## R-3m NaInS2 (10-14) on a Pm-3m BaSnO3 (110) substrate, fit 2
ML-r²SCAN+rVV10 with HSE06 band edges results
E_v(NaInS2) - E_v(BaSnO3): 1.9 eV

## AgAu5Ga [P6_3mc]
ML-r2SCAN results
modulus of rigidity (G): 20 GPa

## CdGa4O4 [P2_1/c]
ML-r2SCAN results
E_form: -1.5 eV/atom

## YSe/GaN (10-10) interface
ML-r2SCAN results
interface energy per unit area: 0.2 J/m^2